Predictions of a model fitted to DFT for possibly hypothetical materials (not simulated directly):

Calculations on the (10-11) surface of La3Ga5HfO14 (P321) with ML-r2SCAN+U yield an ionization energy of 6.17 eV.
Calculations on the (110) facet of CrTeI (I4_1md, no. 109) with ML-r2SCAN+rVV10 yield an ionization energy of 5.41 eV.
Calculations on the (2-1-12) facet of Mn6Co2O9 (P-31m, no. 162) with ML-DFT (r2SCAN) yield an ionization energy of 3.98 eV.
Calculations on the (110) facet of C3H6BiI2NS2 (C2/c, no. 15) with ML-DFT (r2SCAN) yield an ionization energy of 6.15 eV.
Calculations on the (011) facet of Bi24As2O41 (P222, no. 16) with ML-DFT (r2SCAN) yield an ionization energy of 5.28 eV.
With ML-DFT (r2SCAN), we obtain for the (10-13) facet of Ba2LuScH2O4 (P3_121, no. 152) an ionization energy of 4.51 eV.
Calculations on the (201) surface of KPrTe4 (P4/nbm) with ML-r2SCAN+rVV10 (remark: 4f levels left out) yield an ionization energy of 4.21 eV.
With ML-DFT (r2SCAN), we obtain for the (10-10) surface of HgS (P3121) an ionization energy of 6.12 eV.
With ML-DFT (r2SCAN), we obtain for the (11-20) facet of gallium phosphide (P6cc, no. 184) an ionization energy of 5.53 eV.
Calculations on the (001) surface of CdGaAsS (Pmm2) with ML-r2SCAN+rVV10 yield an ionization energy of 4.91 eV.
With ML-DFT (r2SCAN), we obtain for the (110) surface of Lu2Pt2O7 (Fd-3m) an ionization energy of 4.83 eV.
With ML-r2SCAN+rVV10, we obtain for the (20-1) facet of sodium niobate (Cc, no. 9) an ionization energy of 6.20 eV.
Calculations on the (100) facet of Rb2PbO3 (Cmc2_1, no. 36) with ML-r2SCAN+rVV10 yield an ionization energy of 3.61 eV.
Calculations on the (111) facet of alumotantite (aluminum tantalate) with ML-DFT (r2SCAN) yield an ionization energy of 7.59 eV.
Calculations on the (010) surface of Cs3CuTe3 (C2/c) with ML-r2SCAN+rVV10 yield an ionization energy of 3.13 eV.
With ML-r2SCAN+rVV10, we obtain for the (011) surface of Ca3As2S6 (P-1) an ionization energy of 5.48 eV.